Compound, Symmetry, System, Theory, Remark, VBM depth below vacuum [eV]
Sr3Ba3As3P, P-1, "(0 1 0) surface plane, from the bulk band edges", ML-r2SCAN+rVV10, -, 3.00
silver beryllium gallium selenide (AgBeGaSe3), Cm, "(0 1 0) surface plane, from the bulk band edges", ML-HSE06 hybrid DFT, -, 5.60
magnesium indium oxide (MgIn12O19), P63/mmc, "(10-12) surface plane, from the bulk band edges", ML-HSE06 hybrid DFT, -, 7.33
strontium gold phosphide (Sr3Au3P4), I-43d, "(1 0 0) surface plane, from the bulk band edges", ML-r2SCAN meta-GGA, -, 3.73
TiAg2TeSe2, P4/mcc, "(1 0 0) surface plane, from the bulk band edges", ML-HSE06 hybrid DFT, -, 5.17
lanthanum bismuth oxide (LaBiO3), Pnma, "(0 1 2) surface plane, from the bulk band edges", ML-HSE06 hybrid DFT, -, 5.19
CsAsS2, C2/c, "(1 1 0) surface plane, from the bulk band edges", ML-r2SCAN meta-GGA, -, 4.22
chromium tungsten oxide (Cr2W2O9), R-3c, "(10-11) surface plane, from the bulk band edges", ML-r2SCAN meta-GGA, -, 7.11
ordered SnS0.2Se0.8, I4, "(1 3 0) surface plane, from the bulk band edges", ML-HSE06 hybrid DFT, -, 4.31
KYS2O6, Pnma, "(0 0 1) surface plane, from the bulk band edges", ML-r2SCAN meta-GGA, -, 6.50
aluminum nickel indium oxide (Al3NiInO6), C2/c, "(0 0 1) surface plane, from the bulk band edges", ML-r2SCAN+U, -, 5.45
KFeGe3O8, P-1, "(02-3) surface, from the bulk band edges", ML-HSE06 hybrid DFT, -, 8.34
Li3PO4, P63, "(10-10) surface plane, from the bulk band edges", ML-r2SCAN meta-GGA, -, 6.34
K2CdCoS4H, P-1, "(0 0 1) surface plane, from the bulk band edges", ML-HSE06 hybrid DFT, -, 4.73
barium gallium oxide (Ba3Ga2O6), I4/mmm, "(1 0 3) surface plane, from the bulk band edges", ML-r2SCAN+U, -, 3.83
LiK3P2O7, C2221, "(1 1 0) surface plane, from the bulk band edges", ML-r2SCAN meta-GGA, -, 5.53
InIO4, P21/c, "(001) surface, from the bulk band edges", ML-r2SCAN+U, -, 7.09
P2Se3, Pnma, "(1 0 1) surface plane, from the bulk band edges", ML-HSE06 hybrid DFT, -, 5.65
Cu10AlSb3S14, Pmn21, "(2 3 0) surface plane, from the bulk band edges", ML-HSE06 hybrid DFT, -, 5.66
potassium selenide (KSe3), P-421m, "(1 0 0) surface plane, from the bulk band edges", ML-HSE06 hybrid DFT, -, 5.87
ZnNiHgF6, P-31c, "(10-12) surface, from the bulk band edges", ML-HSE06 hybrid DFT, -, 8.95
Ba2SrUO6, Fm-3m, "(110) surface, from the bulk band edges", ML-HSE06 hybrid DFT, -, 6.07
NdRbP4O12, C2/c, "(1 0 -1) surface plane, from the bulk band edges", ML-r2SCAN meta-GGA, 4f levels left out, 8.07
magnesium zinc cadmium selenide (Mg2ZnCd12Se15), I-4, "(2 1 0) surface plane, from the bulk band edges", ML-HSE06 hybrid DFT, -, 6.36